Machine-learning estimates, not calculations

compound & method & remark & result \\
\hline
cubic ScPt3(110) on a cubic BaSnO3(100) substrate & surrogate r2SCAN+rVV10 & this method failed a lab check: work of separation & work per unit area to separate the interface into two free surfaces 2.36 J/m² \\
orthorhombic SrSn(010) on a trigonal MgI2(0001) substrate & surrogate r2SCAN+rVV10 & this method failed a lab check: work of separation & work per unit area to separate the interface into two free surfaces 0.29 J/m² \\
cubic Nb3Ge(100) on a cubic CsH(100) substrate & surrogate r2SCAN+rVV10 & this method failed a lab check: work of separation & work per unit area to separate the interface into two free surfaces 1.06 J/m² \\
hexagonal Ti(10-11) on a hexagonal BaAgP(0001) substrate & surrogate r2SCAN+rVV10 & this method failed a lab check: work of separation & work per unit area to separate the interface into two free surfaces 0.77 J/m² \\
Pm-3m ScPt(110) on Pmmn Cu3Al(100) & surrogate r2SCAN+rVV10 & - & work per unit area to separate the interface into two free surfaces 2.87 J/m² \\
hexagonal ScB2(0001) on a rhombohedral Y6WO12(11-20) substrate & surrogate r2SCAN+rVV10 & this method failed a lab check: work of separation & work per unit area to separate the interface into two free surfaces 1.59 J/m² \\
pyrochlore Bi2Ru2O7(100) on a cubic Ni3Ge(100) substrate & surrogate r2SCAN+rVV10 & - & work per unit area to separate the interface into two free surfaces 2.48 J/m² \\
P-3m1 CaMg2Sb2(0001) on P213 ZrOS(100) & surrogate r2SCAN+rVV10 & - & work per unit area to separate the interface into two free surfaces 1.6 J/m² \\
hexagonal SrAg5(10-10) on a β-TeO3(11-20) substrate & surrogate r2SCAN+rVV10 & this method failed a lab check: work of separation & work per unit area to separate the interface into two free surfaces 3.97 J/m² \\
fcc Au(100) on an orthorhombic SrSnO3(010) substrate & surrogate r2SCAN+rVV10 & this method failed a lab check: work of separation & work per unit area to separate the interface into two free surfaces 1.15 J/m² \\
Fd-3m Ti2C(111) on Cmmm BiTi8O7(010) & surrogate r2SCAN+rVV10 & - & work per unit area to separate the interface into two free surfaces 3.39 J/m² \\
4H SiC(0001)A on a rhombohedral B6P(01-12) substrate & surrogate r2SCAN+rVV10 & - & work per unit area to separate the interface into two free surfaces 3.97 J/m² \\
C15 HfMo2(111) on a hexagonal Ta2GaC(0001) substrate & surrogate r2SCAN+rVV10 & - & work per unit area to separate the interface into two free surfaces 6.26 J/m² \\
hexagonal TlInS2(0001) on a cubic BAs(111)A substrate & surrogate r2SCAN+rVV10 & - & work per unit area to separate the interface into two free surfaces 0.32 J/m² \\
Pnma Fe3C(010) on P-3m1 NiTe2(0001) & surrogate r2SCAN+rVV10 & - & work per unit area to separate the interface into two free surfaces 2.29 J/m² \\
cubic CdSe(100) on an orthorhombic Zn2SnO4(001) [spinel (100)] substrate & surrogate r2SCAN+rVV10 & - & work per unit area to separate the interface into two free surfaces 1.17 J/m² \\
monoclinic Nb6C5(110) on a Heusler Co2MnSn(111) substrate & surrogate r2SCAN+rVV10 & - & work per unit area to separate the interface into two free surfaces 4.44 J/m² \\
hexagonal YGa2(11-20) on a bcc Na(110) substrate & surrogate r2SCAN+rVV10 & - & work per unit area to separate the interface into two free surfaces 1.18 J/m² \\
CoAl(110) on BaO(001) (rock salt structure) & surrogate r2SCAN+rVV10 & this method failed a lab check: a work of adhesion's change between two substrates & reversible work per unit area to separate the interface into two free surfaces 0.7 J/m² \\
vacancy-ordered double perovskite Cs2ZrCl6(111) on a cubic ZnS(111)B substrate & surrogate r2SCAN+rVV10 & - & work per unit area to separate the interface into two free surfaces 0.44 J/m² \\
tetragonal Ta2B(101) on a cubic BaO(100) substrate & surrogate r2SCAN+rVV10 & this method failed a lab check: work of separation & work per unit area to separate the interface into two free surfaces 2.03 J/m² \\
WC-type MoP(10-10) on a B2 HoRh(110) substrate & surrogate r2SCAN+rVV10 & - & work per unit area to separate the interface into two free surfaces 3.39 J/m² \\
P-6m2 MoP(0001) on C2/m TaSb2(20-1) & surrogate r2SCAN+rVV10 & - & work per unit area to separate the interface into two free surfaces 3.46 J/m² \\
fcc Al(111) on a rhombohedral B(10-11) substrate & surrogate r2SCAN+rVV10 & this method failed a lab check: work of separation & work per unit area to separate the interface into two free surfaces 2.57 J/m² \\